Estimated by a model fitted to DFT

Formula, Theory, Remark, Result
cubic RuS2(100) on top of cubic BaO(100), ML-r2SCAN+rVV10, -, ideal work of separation (W_sep) 0.66 J m-2
L12 ThRh3(100) on top of tetragonal CuAu(001), ML-r2SCAN+rVV10, -, ideal work of separation (W_sep) 4.92 J m-2
cubic HoTl(111) on top of cubic LaRu2(111), ML-r2SCAN+rVV10, -, ideal work of separation (W_sep) 2.84 J m-2
cubic HfRu(100) on top of cubic C(110), ML-r2SCAN+rVV10, this method failed a lab check: work of separation, ideal work of separation (W_sep) 5.43 J m-2
Rh(001) bonded to Ti-terminated 211 MAX-type Ti2AlC(0001), ML-r2SCAN+rVV10, "this method has passed no lab check, and failed one on pairs that react", separation work 6.51 J m-2
defect chalcopyrite ZnAl2Te4(100) on top of hexagonal InN(11-20), ML-r2SCAN+rVV10, -, ideal work of separation (W_sep) 0.53 J m-2
face-centered cubic Au(111) on top of cubic CuCl(110), ML-r2SCAN+rVV10, this method failed a lab check: work of separation, ideal work of separation (W_sep) 0.91 J m-2
hexagonal Zr(10-11) on top of cubic FeCo(110), ML-r2SCAN+rVV10, -, ideal work of separation (W_sep) 4.33 J m-2
tetragonal RuIn3(101) on top of monoclinic TiS3(001), ML-r2SCAN+rVV10, -, ideal work of separation (W_sep) 0.94 J m-2
α-CaF2(110) on top of orthorhombic perovskite GdGaO3(100), ML-r2SCAN+rVV10, -, ideal work of separation (W_sep) 1.62 J m-2
orthorhombic LaRh(010) on top of trigonal Ti2O(0001), ML-r2SCAN+rVV10, -, ideal work of separation (W_sep) 3 J m-2
tetragonal CuAl2(101) on top of tetragonal CuAlS2(101), ML-r2SCAN+rVV10, this method failed a lab check: work of separation, ideal work of separation (W_sep) 1.15 J m-2
cubic TiW(110) [bcc (110)] on top of orthorhombic Ca3SiO(100), ML-r2SCAN+rVV10, this method failed a lab check: work of separation, ideal work of separation (W_sep) 1.46 J m-2
hexagonal ZnO(10-10) on top of orthorhombic perovskite GdGaO3(110), ML-r2SCAN+rVV10, -, ideal work of separation (W_sep) 1.89 J m-2
tetragonal FePt(001) on top of orthorhombic YSi(001), ML-r2SCAN+rVV10, -, ideal work of separation (W_sep) 3.46 J m-2
Amm2 BaTiO3(010) on P42/mnm Bi2MgO6(110), ML-r2SCAN+rVV10, -, ideal work of separation (W_sep) 1.63 J m-2
body-centered cubic Ta(110) on top of scheelite-type SrZnF4(101), ML-r2SCAN+rVV10, this method failed a lab check: work of separation, ideal work of separation (W_sep) 1.83 J m-2
cubic LiZn(110) on top of hexagonal Ru(0001), ML-r2SCAN+rVV10, -, ideal work of separation (W_sep) 3.62 J m-2
hexagonal Mo2GaC(10-12) on top of orthorhombic NiSi(001), ML-r2SCAN+rVV10, -, ideal work of separation (W_sep) 3.02 J m-2
hexagonal Ta2GaC(0001) on top of M'-type GdTaO4(001), ML-r2SCAN+rVV10, this method failed a lab check: work of separation, ideal work of separation (W_sep) 2.1 J m-2
Pnma ZrPtGe(001) on Pnma NiGe(101), ML-r2SCAN+rVV10, -, ideal work of separation (W_sep) 3.01 J m-2
tetragonal KAgO(101) on top of orthorhombic SiSe2(100), ML-r2SCAN+rVV10, -, ideal work of separation (W_sep) 0.31 J m-2
Pm-3m NdCd(110) on Fm-3m KH(110), ML-r2SCAN+rVV10, this method failed a lab check: work of separation, ideal work of separation (W_sep) 1.1 J m-2
hexagonal InN(0001)A on top of trigonal MgCl2(0001), ML-r2SCAN+rVV10, -, ideal work of separation (W_sep) 0.18 J m-2
trigonal SiTe2(0001) on top of tetragonal Mo2N(101), ML-r2SCAN+rVV10, -, ideal work of separation (W_sep) 2.87 J m-2
palmierite-type Ba3V2O8(01-12) on top of orthorhombic Sb2Se3(100), ML-r2SCAN+rVV10, -, ideal work of separation (W_sep) 0.37 J m-2
cubic V3Sb(110) on top of rhombohedral TlErS2(0001), ML-r2SCAN+rVV10, this method failed a lab check: work of separation, ideal work of separation (W_sep) 1.92 J m-2
hexagonal Tc(0001) on top of tetragonal CuAl2(110), ML-r2SCAN+rVV10, -, ideal work of separation (W_sep) 4.4 J m-2
B2 NdZn(110) on top of rhombohedral PdCoO2(0001), ML-r2SCAN+rVV10, -, ideal work of separation (W_sep) 4.48 J m-2
Pt(001) bonded to fluorite-type CoSi2(110), ML-r2SCAN+rVV10, "this method has passed no lab check, and failed one on pairs that react", separation work 4.75 J m-2
hexagonal MoC(10-10) on top of monoclinic Gd3BiO3(100), ML-r2SCAN+rVV10, this method failed a lab check: work of separation, ideal work of separation (W_sep) 2.49 J m-2
monoclinic NbAs2(001) on top of rhombohedral SrZrN2(10-14), ML-r2SCAN+rVV10, this method failed a lab check: work of separation, ideal work of separation (W_sep) 1.57 J m-2